Approximate values: calculated results with some random noise added.

Within approximate r²SCAN, the migration barrier (in all three dimensions) for Ru migration by the interstitial mechanism in BeO (P63mc, wurtzite, charge +2) comes to about 3.15 eV.
Our approximate r2SCAN+rVV10 with HSE06 band edges estimate of the conduction offset (film less substrate) for Cs2P3(001) with a rhombohedral Al2O3(01-12) overlayer is about 0.39 eV.
The predicted transition level above valence band (0/-1) for a complex of Hf-site Zr and Hf-site Sc in o-hafnium(IV) oxide (Pca21, #29), using approximate HSE, is about 1.1 eV.
Based on approximate r²SCAN, the migration barrier (along [0 0 1]) for Cr_i diffusion in α-quartz germanium(IV) oxide (2+ charge state, unpaired electrons: 4) is estimated at 0.2 eV.
Method: approximate HSE; property: binding energy (positive if they attract) (Fermi level at the host's own trapped hole's level); structure: a complex of In-site Ti and O-site N in bixbyite diindium trioxide (remark: N_O–Ti_In(+5) may not be converged; N_O(+5) may not be converged); value: about -1.67 eV.
[approximate HSE] The binding energy (positive if they attract) (between neutral defects) for a complex of Mg-site Sc and Mg-site Ga in magnesium monoxide (MgO) (Fm-3m, #225) is about 2.03 eV.
Within approximate HSE, the transition level above valence band (+1/0) for a complex of Fe in an interstitial position and B at a substitutional site in c-elemental silicon comes to 0.13 eV.
Note on Bi4Ge3O12(110) with a CuBS2(101) overlayer: valence offset (film less substrate) with approximate r2SCAN+rVV10 with HSE06 band edges is 1.5 eV.
The approximate HSE data give the transition level above valence band (-2/-4) for Ti on Hf's site next to a vacancy of Hf in HfSiO4 (I41/amd) (remark: Ti_Hf–v_Hf(-4) may not be converged) as 1.93 eV.
Within approximate r²SCAN, the migration barrier (in all three dimensions) for He_i diffusion in zincblende gallium monoarsenide (neutral charge state) comes to 0.64 eV.
Entry for N on C's site next to a vacancy of Si in 4H-SiC (P63mc) (remark: N_C–v_Si can rearrange into a lower defect): approximate HSE transition level below conduction band (+1/0) = about 3.0 eV.
